Estimated by a model fitted to DFT

formula	theory	remark	ideal work of separation [J m⁻²]
Pm-3m Fe4N(100) on Cmc21 Bi2GeO5(100)	ML-r2SCAN+rVV10	this method failed a lab check: work of separation	3.13